| crystal | theory | remark | effective work function [eV] |
|---|---|---|---|
| OsPd/Al2O3 interface | ML-r2SCAN | a learned potential made the glass; this method failed a lab check | 4.8 |
| crystalline Hf3MoN4/HfO2 interface, interfacial oxygen 4.5 nm⁻² | ML-r2SCAN | a learned potential made the glass; this method failed a lab check | 4.3 |
| Sc3Nb/Al2O3 interface | ML-r2SCAN | a learned potential made the glass; this method failed a lab check | 3.4 |
| BeTl/HfO2 interface, interfacial oxygen 7 nm⁻² | ML-r2SCAN | a learned potential made the glass; this method failed a lab check | 4.1 |
| V on amorphous HfSiO4 | ML-r2SCAN | a learned potential made the glass; this method failed a lab check | 4.1 |
| V3Ru/HfO2 interface | ML-r2SCAN | a learned potential made the glass; this method failed a lab check | 3.9 |
| largely disordered Cd/HfO2 interface | ML-r2SCAN | a learned potential made the glass; this method failed a lab check | 3.9 |
| crystalline TiAlN2/HfSiO4 interface | ML-r2SCAN | a learned potential made the glass; this method failed a lab check | 3.7 |